ML-r²SCAN+rVV10 predicts that the GeF2·2H2O (331) surface (C2221) has a surface energy γ of 0.25 J m⁻².
ML-r²SCAN+rVV10, quasi-harmonic to first order gives Bi4P3Se (Pm) a mean linear thermal expansion coefficient at room temperature from r2SCAN of 16.6 ppm/K.
ML-r²SCAN with hybrid band edges predicts that amorphous B0.9Ba0.1O1.45 on 4H-SiC (remark: a learned potential made the glass; this method failed a lab check) has a conduction band offset (CBO, B0.9Ba0.1O1.45 relative to 4H-SiC) of 2.85 eV.
ML-r²SCAN and r²SCAN+rVV10 gives AgGaSeTe (Cc) a static dielectric constant of 11.5.
ML-r²SCAN gives La2Ni3Pt3Rh2 (Cmce) an estimated bandgap of 0.00 eV.
ML-r²SCAN predicts that MoV5 (P6322) has a bulk resistivity at room temperature of 33.7 micro-ohm cm.
ML-GW (G₀W₀@HSE06) predicts that Mg2ScSe2Te2Y (P3m1) has an estimated bandgap of 0.72 eV.
ML-HSE06 with spin–orbit coupling gives CdSe0.9375Te0.0625/InP0.625Sb0.375 on GaSb(001) (remark: this method failed a lab check) a band offset CBM(InP0.625Sb0.375) − CBM(CdSe0.9375Te0.0625) of 0.11 eV.
ML-r²SCAN gives B24MgTi11 (Fd-3m) a shear elastic modulus of 241 GPa.
ML-r²SCAN+rVV10 predicts that the (1-11) surface of C30H36N2O2 (P-1) has a surface energy γ of 0.12 J m⁻².
ML-r²SCAN+rVV10 gives Ge–B glass (39 at.% Ge and 61 at.% B, ρ = 2.505 g/cm³) (remark: a learned potential made the glass) an elastic modulus (E) of 187 GPa.
ML-r²SCAN, quasi-harmonic to first order gives IrRuSi (Pnma) a mean linear thermal expansion coefficient at room temperature from r2SCAN of 7.0 ppm/K.
ML-r²SCAN+rVV10 predicts that Te0.62Si0.24Al0.14Ox glass (remark: a learned potential made the glass) has an elastic modulus (E) of 51.5 GPa.
ML-r²SCAN predicts that Mg2MoRh3 (P4/mmm) has an unscreened plasma frequency of 5.51 eV.
ML-r²SCAN+U+rVV10 and HSE06 gives La3Hf2V3Fe2F27 (P-1) a static dielectric constant of 7.7.
ML-HSE06, on the structure from r²SCAN gives Gd2O5Ti (P-1) an electronic dielectric constant of 3.90.